formula  space group  case  functional  remark  result
S5Sn2  C2/m, #12  (001) slab  ML-r2SCAN meta-GGA  -  specific surface energy 0.1 J m⁻²
CaS(100) deposited on ZnO(11-20)  -  -  ML-r²SCAN+rVV10  this method failed a lab check  work of interfacial separation 1.2 J m⁻²
AuN4Sr8  R-3m, #166  (0001) slab  ML-r2SCAN meta-GGA  -  E_vac − E_F 3.3 eV
In0.625Al0.25Ga0.125As/InxAl1−xAs (x = 0.5625) heterojunction (substrate: In0.5625Ga0.4375As(110))  -  -  ML-HSE06 with spin–orbit coupling  this method failed a lab check  ΔE_v (In0.625Al0.25Ga0.125As relative to In0.5625Al0.4375As) 0.1 eV
Ta4Ti3Al  Pmmm  -  ML-DFT (PBEsol)  -  shear modulus G 54 GPa
Al2S4Sn  I422, #97  calculated at 300 K  ML-r2SCAN meta-GGA  -  κ_lat without phonon-isotope scattering 1.5 W/m-K
Si3Ge(110) [diamond structure (100)] deposited on SiO2(110) [I-42d]  -  -  ML-r²SCAN+rVV10  this method failed a lab check  work of interfacial separation 1.8 J m⁻²
67.5HfO2–16Lu2O3–6.7La2O3–9.8SiO2 glass (mol%)  -  -  ML-r²SCAN+rVV10  a learned potential made the glass  modulus of elasticity 123 GPa